Within ML-r²SCAN+rVV10, the (010) facet of O4ThZr (C222, orthorhombic) is found to have a VBM depth below vacuum of 6.9 eV.
monolayer HfSe2 on Ti3C2Cl2 was studied in ML-r²SCAN+rVV10 with HSE06 band edges (remark: this method failed a lab check), where its n-SBH equals 0.2 eV.